To the reader: each result here is what a machine-learned model estimates the named functional would give, not a calculation or measurement. Some random noise has been added.

As for Pb(001) on TaSi2(11-21) (C40 structure) with Zr at 1.40 monolayer coverage between them (remark: this method has passed no lab check, and failed one on pairs that react), the work of separation with ML-predicted r2SCAN+rVV10 comes out at 2.2 J/m².
With the ML-predicted r2SCAN+rVV10 functional, the film-substrate work of separation (including relaxation, with the impurity remaining on the surface where it is more stable) for Ga(010) deposited over P at 1.14 monolayer coverage on ζ-Fe2N-type W2C(111) (remark: this method has passed no lab check, and failed one on pairs that react) works out to about 1.4 J/m2.
ML-predicted r2SCAN+rVV10 puts the relaxed separation work for Pb(111) on NaCl(001) (rock salt structure) with an amount of H equivalent to 0.58 ML between them (remark: this method failed a lab check: a work of adhesion's change between two substrates) at about 0.2 J/m².
Within ML-predicted r2SCAN+rVV10, the separation energy per unit area (after relaxation, impurity kept on the side that minimizes the energy) for Hf-ended HfB2(0001) (aluminium diboride structure) covered first with Cr impurities at 3.5e14 cm⁻² and then with W(110) (remark: this method has passed no lab check, and failed one on pairs that react) comes to about 4.0 J/m².
For the interface between In(101) and fluorite-type BaF2(111) containing Ti at an areal density of 10.6 nm^-2 (remark: this method failed a lab check: a work of adhesion's change between two substrates), we find the ML-predicted r2SCAN+rVV10 relaxed work of separation (cost per unit area of detaching the film, with the impurity on the more favourable face) to be 1.5 J/m2.
With exchange and correlation described by ML-predicted r2SCAN, the work of adhesion (energy per area to part the interface into relaxed surfaces, leaving the impurity where the energy is lower) for HfSi(111) (FeB structure) covered first with an amount of S equivalent to 0.17 ML and then with Ag(001) (remark: not checked against measurements) is about 1.3 J/m2.
Within the ML-predicted r2SCAN approximation, the relaxed interfacial work of separation for the Pt(111)/fluorite-type SrF2(110) boundary decorated with 0.18 ML of C (remark: not checked against measurements) takes the value 0.40 J/m2.
If ML-predicted r2SCAN is used for Cr(110) deposited over 12.1 atoms/nm² of H on lithium niobate-type LiTaO3(10-10) (remark: not checked against measurements), the resulting work of separation (relaxed separated slabs minus the joined interface, per unit area, with the impurity on its preferred side) is 0.57 J/m².
The ML-predicted r2SCAN+rVV10 number for the relaxed work of separation (cost per unit area of detaching the film, with the impurity on the more favourable face) of Rh(111) on PtSi(011) (MnP structure) with an amount of B equivalent to 0.12 ML trapped beneath the film (remark: this method has passed no lab check, and failed one on pairs that react) is about 3.7 J/m².
If you need the work of separation (relaxed, with the impurity staying on whichever surface gives the lower energy) for the interface between Tl(0001) and W2C(111) (ζ-Fe2N structure) containing 4.8e14 B atoms per square centimetre (remark: this method has passed no lab check, and failed one on pairs that react), ML-predicted r2SCAN+rVV10 gives 1.4 J/m2.
With exchange and correlation described by ML-predicted r2SCAN, the interfacial work of separation (both surfaces relaxed, impurity retained by the one that binds it more strongly) for the In(101)-on-LiF(001) (rock salt structure) interface carrying O at a coverage of 1.33 ML (remark: not checked against measurements) is 0.26 J/m2.
The separation energy per unit area (after relaxation, impurity kept on the side that minimizes the energy) that ML-predicted r2SCAN assigns to the Co(0001)/quartz-type SiO2(0001) boundary decorated with 8.1e14 atoms/cm² of Cl (remark: not checked against measurements) is about 0.1 J/m2.
Our ML-predicted r2SCAN estimate of the relaxed separation energy per unit area for NaCl(001) (rock salt structure) coated with Ta(110), with an amount of O equivalent to 0.55 ML at the boundary (remark: not checked against measurements) is 0.3 J/m2.
In the case of Sb(0001) in contact with Nb-ended NbB2(0001) (aluminium diboride structure) across an interface containing O at 0.43 monolayer coverage (remark: not checked against measurements), the interfacial work of separation from ML-predicted r2SCAN is 1.1 J/m².
The work of separation (relaxed separated slabs minus the joined interface, per unit area, with the impurity on its preferred side) obtained with ML-predicted r2SCAN+rVV10 for Pd(111) on β-silicon nitride-type Si3N4(10-10) with F at 0.57 monolayer coverage between them (remark: this method failed its lab check) is 0.4 J/m2.
Applied to the Pb(001)/NiSi(011) (MnP structure) interface with N at 4.5 atoms per nm² (remark: not checked against measurements), ML-predicted r2SCAN gives the relaxed work of separation as about 1.05 J/m².
The impurity-modified work of separation obtained with ML-predicted r2SCAN+rVV10 for a layer of Ir(001) on a substrate of rock salt-type TiN(001) with C at 5.0 atoms per nm² sandwiched between them (remark: this method has passed no lab check, and failed one on pairs that react) is about 2.3 J/m².
ML-predicted r2SCAN+rVV10 | Sr-ended orthorhombic perovskite-type SrHfO3(101) coated with Ce(111), with H impurities at 3.8e14 cm⁻² at the boundary (remark: this method failed a lab check: a work of adhesion's change between two substrates) | relaxed separation work (lower of the values for leaving the impurity on the film or on the substrate) | 1.52 J/m²
